Estimates for ideal, clean interfaces

formula & method & ideal work of separation [J m-2] \\
\hline
IrO2(100) [P42/mnm] on top of Nb2GaC(10-10) [P63/mmc] & surrogate r²SCAN+rVV10 & 3.16 \\
La(0001) [P63/mmc] on top of Ta2C(10-10) [P-3m1] & surrogate r²SCAN+rVV10 & 3.96 \\